These notes report only estimates from a machine-learned model of what the named methods would give, not calculations or measurements. Some random noise has been added.

At the estimated HSE level, the association energy for neutral pair from neutral constituents (positive if bound) for the P–Pd complex (PO–PdTi) in antiferrodistortive strontium titanate is about 1.9 eV.
With the estimated HSE functional, the binding energy Eb for neutral pair from neutral constituents (> 0 is attractive) for H on O's site next to interstitial H in Si2N2O (Cmc21) works out to 2.5 eV.
For TiN(001) deposited over a sheet density of 1.1e15 B atoms per cm² on Zr-terminated SrZrO3(010) (remark: this method failed a lab check: a work of adhesion's change between two substrates), the relaxed film-substrate work of separation at the estimated r²SCAN+rVV10 level of theory is about 1.8 J m-2.
Property: E_bind (neutral defects, positive means attraction); system: a pair made of a substitutional Co atom and the N interstitial (Co_{Si}–N_{i}) in Si-I; estimated HSE value: 1.46 eV.
